1. (20-21) hexagonal La2ZnGe3 surface (space group No. 191): ML-r2SCAN meta-GGA work function Φ 3.61 eV